Machine-learning estimates for known or invented materials

[ML-r²SCAN] Al3MgSc13 (C2/m): G = 37 GPa